Approximate values: calculated results with some random noise added.

With the approximate HSE06 hybrid DFT functional, the energy of the highest saddle point for an impurity jump for vacancy-assisted diffusion of substitutional Sn on La sites in lanthanum oxide (P-3m1, hexagonal, q = -2) works out to 1.6 eV.
Here the energy of the highest saddle point for an impurity jump for Zn migration by the vacancy mechanism in Al2O3 (C2/m, θ-phase, on Al's site, paired with a vacancy of Al, charge -4) (remark: The guest and the vacancy have formal charges of one sign, so they may repel, and be kept together only by the definition) is given by approximate r2SCAN meta-GGA as about 1.41 eV.
Approximate r2SCAN meta-GGA predicts the energy of the highest saddle point for an impurity jump for Sc migration by the vacancy mechanism in MgO (Fm-3m, rock-salt, on Mg's site, paired with a vacancy of Mg, charge -1) to be about 3.3 eV.
Density functional theory with approximate HSE06 hybrid DFT puts the energy of the highest saddle point for an impurity jump for vacancy-assisted diffusion of substitutional As on Si sites in silicon (q = 0, unpaired electrons: 1) at 1.18 eV.
Within approximate HSE06 hybrid DFT, the energy of the highest saddle point for an impurity jump for vacancy-assisted diffusion of substitutional Fe on Ga sites in gallium nitride (q = -3, unpaired electrons: 5) comes to about 1.4 eV.
When vacancy-assisted diffusion of substitutional Be on Al sites in alumina (R-3c, corundum, q = -4) (remark: The guest and the vacancy have formal charges of one sign, so they may repel, and be kept together only by the definition) is treated with approximate HSE06 hybrid DFT, the energy of the highest saddle point for an impurity jump is 1.32 eV.
This section concerns vacancy-assisted diffusion of substitutional Sc on Hf sites in hafnium oxide (P2_1/c, monoclinic, q = -5) (remark: The guest and the vacancy have formal charges of one sign, so they may repel, and be kept together only by the definition), whose energy of the highest saddle point for an impurity jump in approximate r2SCAN meta-GGA is 2.6 eV.
In approximate HSE06 hybrid DFT, the energy of the highest saddle point for an impurity jump associated with vacancy-assisted diffusion of substitutional Mg on Al sites in aluminum nitride (q = -4) (remark: The guest and the vacancy have formal charges of one sign, so they may repel, and be kept together only by the definition) is 1.75 eV.
The energy of the highest saddle point for an impurity jump obtained with approximate r2SCAN meta-GGA for vacancy-assisted diffusion of substitutional N on O sites in zirconium silicate (I4_1/amd, zircon-type, q = +1) (remark: In r2SCAN a form with the empty site further from the guest, or the host further rearranged, lies up to 0.5 eV below the lowest compact form; The r2SCAN search in 96 sites also met a path whose top is at only about 1.8 eV) is about 2.00 eV.
The energy of the highest saddle point for an impurity jump obtained with approximate r2SCAN meta-GGA for vacancy-assisted diffusion of substitutional Fe on In sites in indium phosphide (q = -3, unpaired electrons: 5) is 1.14 eV.
Checked the approximate HSE06 hybrid DFT energy of the highest saddle point for an impurity jump for vacancy-assisted diffusion of substitutional Sn on Ti sites in titanium dioxide (I4_1/amd, anatase, q = -4) (remark: The r2SCAN search in 96 sites also met a path whose top is at only about 2.1 eV) and got about 2.71 eV.
When vacancy-assisted diffusion of substitutional In on Hf sites in hafnium oxide (P2_1/c, monoclinic, q = -5) (remark: The guest and the vacancy have formal charges of one sign, so they may repel, and be kept together only by the definition) is treated with approximate HSE06 hybrid DFT, the energy of the highest saddle point for an impurity jump is about 0.85 eV.
For a system consisting of vacancy-assisted diffusion of substitutional Sn on Ti sites in titanium dioxide (P4_2/mnm, rutile, q = -4), the approximate HSE06 hybrid DFT energy of the highest saddle point for an impurity jump is about 2.54 eV.
For vacancy-assisted diffusion of substitutional Sn on Zn sites in zinc oxide (q = 0), the approximate HSE06 hybrid DFT energy of the highest saddle point for an impurity jump is about 1.39 eV.
Note that the approximate HSE06 hybrid DFT energy of the highest saddle point for an impurity jump for vacancy-assisted diffusion of substitutional Al on Ga sites in gallium nitride (q = -3) is about 2.6 eV.
Next is vacancy-assisted diffusion of substitutional F on O sites in hafnium oxide (P2_1/c, monoclinic, q = +3) (remark: The guest and the vacancy have formal charges of one sign, so they may repel, and be kept together only by the definition), where approximate HSE06 hybrid DFT puts the energy of the highest saddle point for an impurity jump at 0.75 eV.
